Approximate values from a learned model (not simulated directly)

Calculations on CrZn$_3$P$_4$ (space group Pca2$_1$) with ML-hybrid DFT (HSE06) yield a predicted band gap of 0.07 eV.

With an ML model of an optimally tuned hybrid with spin-orbit coupling, we obtain for Ca$_2$AcCuS$_4$ (space group Cmcm) a predicted band gap of 2.59 eV.

Calculations on CsCoRuF6 (space group P-1) with ML-hybrid DFT (HSE06) yield a predicted band gap of 2.50 eV.

Calculations on Au$_3$SbSi (space group P2$_1$/m) with ML-hybrid DFT (HSE06) yield a predicted band gap of 0.00 eV.

With ML-GW (G₀W₀@r2SCAN), we obtain for Sr$_2$Ho$_2$O$_2$Te$_3$ (space group C2/m) (remark: 4f levels left out) a predicted band gap of 2.79 eV.

With ML-DD-r2SCANH with spin-orbit coupling, we obtain for FeB$_6$AsO$_{13}$ (space group Pnc2) a predicted band gap of 5.84 eV.

Calculations on LiHg$_2$InTe$_4$ (space group I$\bar{4}$) with ML-hybrid DFT (HSE06) yield a predicted band gap of 1.15 eV.

Calculations on Pt$_2$AlSnO$_8$ (space group Immm) with ML-hybrid DFT (HSE06) yield a predicted band gap of 0.00 eV.

With ML-hybrid DFT (HSE06), we obtain for C7H12Cl3NO4 (space group P-1) a predicted band gap of 5.17 eV.

With ML-hybrid DFT (HSE06), we obtain for Zn$_3$Fe$_6$Cu$_{18}$Sn$_9$S$_{37}$ (space group I$\bar{4}$) a predicted band gap of 1.21 eV.

With ML-hybrid DFT (HSE06), we obtain for CaLaSrSbO$_6$ (space group Pc) a predicted band gap of 5.79 eV.

With ML-hybrid DFT (HSE06), we obtain for Cr$_4$Te$_3$SO$_{16}$ (space group Pnma) a predicted band gap of 3.68 eV.

With ML-hybrid DFT (HSE06), we obtain for Zr$_2$P$_2$ICl (space group Pmma) a predicted band gap of 0.14 eV.

With ML-hybrid DFT (HSE06), we obtain for Sn$_3$AsTeSe (space group P2$_1$/m) a predicted band gap of 0.00 eV.

Calculations on CaTiN$_2$ (space group Pnma) with ML-DD-r2SCANH yield a predicted band gap of 2.08 eV.

Calculations on Ag$_2$Be$_5$Te$_6$ (space group P$\bar{4}$m2) with ML-hybrid DFT (HSE06) yield a predicted band gap of 1.84 eV.

With ML-hybrid DFT (HSE06), we obtain for Cs$_2$SrBaI$_6$ (space group P4/mmm) a predicted band gap of 4.35 eV.

Calculations on SrAg3GaSe4 (space group Pnna) with ML-hybrid DFT (HSE06) yield a predicted band gap of 1.54 eV.

With ML-hybrid DFT (HSE06), we obtain for CuCoF$_3$ (space group Pmn2$_1$) a predicted band gap of 2.43 eV.

With ML-hybrid DFT (HSE06), we obtain for VAu$_3$ (space group I$\bar{4}$3m) a predicted band gap of 0.00 eV.

With ML-DD-RSH-CAM with spin-orbit coupling, we obtain for ScAl35N36 (space group P3m1) a predicted band gap of 6.32 eV.

Calculations on HgTa$_2$F (space group P4/mmm) with ML-G0W0 with spin-orbit coupling yield a predicted band gap of 0.51 eV.

Calculations on Ga3CrS6 (space group R3) with ML-hybrid DFT (HSE06) yield a predicted band gap of 2.19 eV.

With ML-hybrid DFT (HSE06), we obtain for Zn$_2$Sn$_9$O$_{13}$ (space group C2/m) a predicted band gap of 1.82 eV.

With ML-hybrid DFT (HSE06), we obtain for TiNi$_2$Pt (space group P4/mmm) a predicted band gap of 0.00 eV.

With ML-hybrid DFT (HSE06), we obtain for Cu$_2$ScAlO$_4$ (space group Pc) a predicted band gap of 2.39 eV.

With ML-hybrid DFT (HSE06), we obtain for P$_4$H$_9$C$_6$BrO$_3$ (space group P3$_1$) a predicted band gap of 5.37 eV.

Calculations on Ba$_3$BS$_4$F (space group I4/mcm) with ML-G0W0 with spin-orbit coupling yield a predicted band gap of 4.19 eV.

With ML-hybrid DFT (HSE06), we obtain for Ba$_4$GeAuAs$_8$ (space group I$\bar{4}$) a predicted band gap of 0.00 eV.

With ML-hybrid DFT (HSE06), we obtain for InGe3Se4 (space group P63/mmc) a predicted band gap of 0.00 eV.

Calculations on CoNi$_2$Te$_2$ (space group Ibam) with ML-hybrid DFT (HSE06) yield a predicted band gap of 0.00 eV.

With ML-G0W0 with spin-orbit coupling, we obtain for Ag$_2$SnSeS$_2$ (space group Imm2) a predicted band gap of 0.76 eV.